Approximate values: calculated results with some random noise added.

For Au(111) on TiO2(001) (anatase structure), the electron barrier height expected from approximate r2SCAN+rVV10 with HSE06 band edges is about 0.5 eV.
The electron barrier height for a Cu (100) contact to ML Sb₂Te₃ (remark: this method failed a lab check: a barrier's change between two contacts, against spectra), according to approximate r2SCAN+rVV10 with HSE06 band edges, is -0.36 eV.
Within approximate r2SCAN with HSE06 band edges, the electron barrier height for the CoSi₂–Si (100) interface, with segregated Sb (remark: this method failed its lab check) comes to 0.43 eV.
If you need the electron barrier height for Fe3Si on Si(111) (remark: this method failed its lab check), approximate r2SCAN with HSE06 band edges gives about 0.5 eV.
For the a-Al₀.₉Be₀.₁O₁.₂₄N₀.₁₄/GaN insulator-semiconductor interface (remark: a learned potential made the glass; this method failed a lab check: barrier for electrons), the approximate r2SCAN with hybrid band edges conduction band offset (barrier for electrons) is about 1.86 eV.
The approximate r2SCAN+rVV10 with HSE06 band edges prediction for the electron barrier height of Fm-3m TbTe(100) on I4/mmm Ba2ZrS4(001) (remark: this method failed a lab check: a barrier's change between two metals on one substrate; 4f levels left out) is -0.51 eV.
The electron barrier height for the Zr₃Cu₄Si₂–4H-SiC (0001̄) interface (remark: this method failed its lab check), according to approximate r2SCAN with HSE06 band edges, is about 0.34 eV.
At the approximate r2SCAN+rVV10 with HSE06 band edges level, the electron barrier height for orthorhombic GeAsSe (001) with a rhombohedral NiS (112̄0) overlayer (remark: this method failed a lab check: a barrier's change between two metals on one substrate) is 1.63 eV.
For a system consisting of TaNi2 on CdS(10-10) (remark: this method failed its lab check), the approximate r2SCAN with HSE06 band edges electron barrier height is 0.0 eV.
